Machine-learning estimates, not calculations

2H-MoS2 in P63/mmc, Sr on Mo's site next to Ta on Mo's site | estimated HSE06 | binding energy E_b for neutral defects (isolated defects minus complex) 0.52 eV
4H-SiC in P6_3mc, No. 186, (O_C + Cu_i) complex | ML-estimated HSE06 | binding energy E_b for O_C (q = 0) + Cu_i (q = +1) → (O_C-Cu_i) (q = +1) (isolated defects minus complex) 1.72 eV
InGaZnO4 in P2/m, Ga on Zn's site next to Sb on Zn's site, an ordered alloy | estimated HSE06 | binding energy E_b for Ga_Zn (q = +1) + Sb_Zn (q = +3) → (Ga_Zn-Sb_Zn) (q = +4) (isolated defects minus complex) -1.02 eV
monoclinic Ga2O3, (V_O + Ni_i) complex | surrogate HSE06 | binding energy E_b for V_O (q = 0) + Ni_i (q = 0) → (V_O-Ni_i) (q = 0) (isolated defects minus complex) 0.63 eV
wurtzite AlN, (Zn_Al + N_i) complex | ML-predicted HSE06 | binding energy E_b for Zn_Al (q = -1) + N_i (q = +1) → (Zn_Al-N_i) (q = 0) (isolated defects minus complex) 1.08 eV
BN in F-43m, No. 216, (Re_B + W_B) complex | ML-estimated HSE06 | binding energy E_b for Re_B (q = +2) + W_B (q = +3) → (Re_B-W_B) (q = +5) (isolated defects minus complex) -2.99 eV
hexagonal La2O3 in P-3m1, No. 164, (C_La + Sc_La) complex | surrogate HSE06 | binding energy E_b for C_La (q = +2) + Sc_La (q = +1) → (C_La-Sc_La) (q = +3) (isolated defects minus complex) 0.55 eV
wurtzite GaN in P63mc, Ag on Ga's site next to S on N's site | ML-estimated HSE06 | binding energy E_b for Fermi energy at the conduction band edge (isolated defects minus complex) 1.41 eV